Approximate values from a learned model for possibly hypothetical materials (not simulated directly):

ML-r2SCAN+rVV10 gives a CdCN2(11-20)/La2TiO5(100) junction, lattice match 2 (remark: this method failed a lab check) a work of separation of 1.30 J/m².
ML-DFT (r2SCAN) predicts that SrTl2B2O7 (space group Cmcm) has a mean lattice thermal conductivity with one isotope of each element at 300 K by the Boltzmann equation in r2SCAN of 1.85 W/(m K).
ML-DFT (r2SCAN) predicts that CoGaSn (space group I4/mmm) has a plasma frequency of 4.14 eV.
ML-DFT (r2SCAN) gives CsLa4InTe4 (space group P2/m) a plasma energy in r2SCAN of 1.43 eV.